Approximate values: calculated results with some random noise added.

With the approximate r2SCAN meta-GGA functional, the metastable (+2/+1) defect level above the top of the valence band for a P–H defect pair (P_Si–H_i) in α-quartz SiO2 (P3221) (remark: P_Si–H_i(+2) is lower with its parts further apart) works out to 2.7 eV.
Based on approximate r2SCAN meta-GGA, the lowest calculated energy vs. the NN pair (charge -3, separation 4.37 Å) for a Li–Mg defect pair (Li_Al–Mg_Al) in wurtzite AlN is estimated at about -0.41 eV.
The approximate r2SCAN meta-GGA prediction for the solute-vacancy binding energy (positive when binding is favorable) of migration of the W_Ru–v_Ru pair in Ru (P63/mmc, hcp) is about 0.02 eV.
According to approximate HSE06 hybrid DFT, the pair binding energy for EF at midgap (positive means attraction) for a Li–Ti defect pair (Li_Mg–Ti_Mg) in periclase (MgO) equals about 0.4 eV.
The table lists the approximate HSE06 hybrid DFT three-dimensional migration energy for W_i diffusion in BN (F-43m, zinc-blende, q=+2) as 2.0 eV.
In the approximate PBE0 description of N on O's site in rutile GeO2 (P42/mnm), the metastable (+2/+1) defect level above the top of the valence band is about 0.9 eV.
The approximate r²SCAN with HSE06 band edges functional places the ΦBn for a NiSi/CdZnTe2 (001) stack (remark: this method failed a lab check: a barrier's change between two contacts on one III–V crystal; this method failed a lab check: a barrier's change between two nitrides or other such compounds on Si or Ge) at 0.9 eV.
The approximate HSE06 hybrid DFT data give the interface segregation energy E_seg with respect to bulk Ge for the Ge/Si(110) heterostructure with an interfacial Ge or Si atom replaced by P (1.59×10¹⁴ per cm²) as about -0.02 eV.
Within the approximate HSE06+SOC approximation, the valence band lineup (Ge0.9375Sn0.0625 measured from ZnS0.0625Se0.9375) for Ge0.9375Sn0.0625/ZnS0.0625Se0.9375 on Ge(110) takes the value about 1.61 eV.
Within approximate r2SCAN meta-GGA, the site-energy difference ΔE (In0.5Al0.5As interior − InP interior) for N substituting for As or P at the In0.5Al0.5As/InP(001) interface (1.43×10¹⁴ per cm²) comes to -0.46 eV.
Q: What is the approximate r2SCAN meta-GGA W_sep (unrelaxed) for the largely disordered Al3Hf/a-HfSiO4 interface, with 7 O/nm² at the interface (remark: a learned potential made the glass)? A: about 2.59 J m⁻².
The valence band lineup (Ca4As2O measured from HfSiO4) for a Ca4As2O (001)/HfSiO4 (110) heterostructure, according to approximate r²SCAN+rVV10 with HSE06 band edges, is 5.53 eV.
For reference, the approximate HSE06 hybrid DFT metastable (0/−1) defect level below the bottom of the conduction band for Al on Si's site next to O on N's site in beta-Si3N4 (P63/m) is 0.35 eV.
Property: electron SBH shift; system: As_Ge at the a-Ti0.50(Si,Ge)0.50/Si0.5Ge0.5 contact (plane 4, site 3, 1 Ge + 3 Si neighbours, sample 6); approximate HSE06+SOC value: about -0.64 eV.
In approximate PBE0, the pair binding energy for (Al_Si-B_Si)^{-1} formed from Al_Si^{-1} + B_Si^{0} (positive means attraction) associated with an Al–B defect pair (Al_Si–B_Si) in alpha-quartz SiO2 (P3221) is 1.11 eV.
The short answer is that the approximate r2SCAN meta-GGA activation energy of diffusion for migration of the Re_Nb–v_Nb pair in Nb (Im-3m, bcc) is about 4.82 eV.
In approximate r²SCAN+rVV10 with HSE06 band edges, the valence band lineup (HfSeS measured from PtSeS) associated with PtSeS on HfSeS (remark: this method failed a lab check: barrier for holes) is about 0.6 eV.
Note that the approximate r2SCAN meta-GGA segregation energy from bulk In0.25Ga0.75N for S in place of N at the interface of In0.25Ga0.75N on GaN(0001) (2.85×10¹⁴ per cm²) is about -0.12 eV.
